# Neural-network predictions for possibly hypothetical materials (not first-principles results)

ML-r2SCAN+rVV10 gives monoclinic MnIrTe4 [P2/m] a predicted band gap of 0.0 eV. ML-r²SCAN predicts that orthorhombic TiNb3B4(010) [Pmm2] has a work function φ of 3.8 eV. ML-r²SCAN predicts that KSbO2 [C2/c] has an incompressibility of 31 GPa. ML-r2SCAN+rVV10 predicts that MgInGaTe4 [I-4] has a predicted band gap of 1.7 eV. ML-r²SCAN predicts that the a-SiO2/a-HfO2 interface with Sn–Ti oxide interlayer (cation ratio 50:50) (remark: a learned potential made the glass; this method failed a lab check; the HfO2 is largely crystalline) has a threshold voltage shift of -0.12 V. ML-r2SCAN+rVV10 predicts that amorphous As5Sb12Te83 (remark: a learned potential made the glass) has an energy of formation from the elements of 0.1 eV per atom. ML-HSE predicts that Ba4MgP7Cl7 [Cc] has a predicted band gap of 2.6 eV. ML-r2SCAN with HSE06 band edges predicts that a lanthanum-on-zinc substitution in monoclinic Zn2WO4 [C2/c] (at the chemical potential limit most favorable to the defect) (remark: further charges may be stable) has a formation energy with the Fermi level at midgap of 2.5 eV. ML-r2SCAN+rVV10 with HSE06 band edges gives a CuAlTe2 (001)/SrZrN2 (10-14) stack a valence band step from SrZrN2 to CuAlTe2 of -0.5 eV. ML-r2SCAN+rVV10 predicts that monoclinic LaMnInS3(100) [P21/m] has a VBM depth below vacuum of 5.1 eV. ML-r2SCAN and PBEsol+U gives La6NiSn2S14 [P3] a static dielectric constant κ of 19. ML-HSE gives cubic YInF6 [Fm-3m] a predicted band gap of 8.3 eV.